Estimates for ideal, clean interfaces

Formula & Method & Remark & Work of separation [J/m²] \\
\hline
titanium nitride (001)/rhenium trioxide-structured rhenium trioxide (110) stack & ML-r²SCAN+rVV10 & this method has passed no lab check, and failed one on pairs that react & 1.5 \\
titanium disilicide (111) (Fddd)/Ir$_2$Si(100) (Pnma) stack & ML-r²SCAN+rVV10 & - & 4.5 \\
I4/mcm CuAl2(101) on P-6m2 WC(10-11) & ML-r²SCAN+rVV10 & - & 3.5 \\
Pm-3m LaZn(111) on I4/mmm TiGa3(101) & ML-r²SCAN+rVV10 & - & 2.6 \\
lithium(110) (Im$\bar{3}$m)/MnPd(101) (P4/mmm) stack & ML-r²SCAN+rVV10 & - & 2.3 \\
tantalum nitride (100) (Fm$\bar{3}$m)/molybdenum digermanide (100) (Pnma) stack & ML-r²SCAN+rVV10 & - & 2.2 \\
scandium monosilicide (010) (Cmcm)/lanthanum fluorosulfide (001) (P4/nmm) stack & ML-r²SCAN+rVV10 & this method failed a lab check: work of separation & 1 \\
Pd$_2$B(101) (Pnnm)/copper germanide (100) (Pmmn) stack & ML-r²SCAN+rVV10 & - & 2.5 \\
I-43d Cu15Si4(100) on Pm-3m AuZn(100) & ML-r²SCAN+rVV10 & - & 2.7 \\
molybdenum dioxide (100) (P2$_1$/c)/beryllium(0001) (P6$_3$/mmc) stack & ML-r²SCAN+rVV10 & - & 2.1 \\
magnesium bismuthate (100) (P4$_2$/mnm)/calcium selenide (100) (Fm$\bar{3}$m) stack & ML-r²SCAN+rVV10 & - & 1.3 \\
Fm-3m Al(111) on R-3m RbLaS2(10-14) & ML-r²SCAN+rVV10 & this method failed a lab check: work of separation & 0.6 \\
I4/mmm ZrH2(112) on P63/mmc Re(10-11) & ML-r²SCAN+rVV10 & - & 3.7 \\
Pnma TiB(001) on Pm-3m Ti3InN(100) & ML-r²SCAN+rVV10 & - & 6.2 \\
P-62m NaO(0001) on 6H SiC(0001)A & ML-r²SCAN+rVV10 & - & 2 \\
Nb$_2$B$_3$(010) (Cmcm)/magnesium germanide (110) (Fm$\bar{3}$m) stack & ML-r²SCAN+rVV10 & this method failed a lab check: work of separation & 2.5 \\